{"compound": "orthorhombic Na3Al4", "space_group": "Cmcm", "method": "ML-r2SCAN", "predicted bandgap [eV]": 0.0}
{"compound": "orthorhombic Sr2RhAu", "space_group": "Amm2", "method": "ML-r2SCAN", "predicted bandgap [eV]": 0.0}